| formula | symmetry | system | theory | remark | result |
|---|---|---|---|---|---|
| InGa₁₄SbO₂₄ | P1 | - | ML-r2SCAN meta-GGA | - | cohesive energy Ec 4.79 eV/atom |
| La2YMnTe5 | Cmc21 | - | ML-HSE06 hybrid DFT | - | estimated Eg^SOC 0.09 eV |
| Hg15Se6S4Br10 | Fmm2 | at 300 K | ML-r2SCAN+rVV10 | - | median lifetime of heat-carrying phonons 6.6 ps |
| tetragonal SrNb₄O₆(001) on top of cubic BeSe(110) | - | - | ML-r2SCAN+rVV10 | - | interface dipole -1.09 eV |
| Nb₂MoO₆ (100) | P4₂nm | - | ML-r2SCAN meta-GGA | - | estimated electronic band gap of the surface 0.30 eV |
| MoB in contact with BeTe(001) | - | - | ML-r2SCAN with HSE06 band edges | this method failed a lab check | hole injection barrier 0.49 eV |
| Ba₃Pd₂Ga₄ | C2/m | - | ML-r2SCAN meta-GGA | - | smallest eigenvalue of the unscreened plasma frequency tensor 1.92 eV |
| Ba₂Pd₆MgAs | R3̄m | - | ML-r2SCAN meta-GGA | - | universal anisotropy factor AU 1.40 |
| GaSnSbPb₃O₁₀ | C2 | - | ML-r2SCAN meta-GGA | - | stiffness matrix element C11 224 GPa |
| La₆W₂₃As | Fm3̄m | - | ML-r2SCAN meta-GGA | - | ε2^inter(0.75 eV) 65 |
| Ca₂NiZr₃B₄ | P4̄m2 | - | ML-r2SCAN meta-GGA | - | Poisson's ratio ν 0.259 |
| Sc₂Pa₂AlN₃ | Fm3̄ | - | ML-r2SCAN meta-GGA | - | λ_dip (reflectance) 461 nm |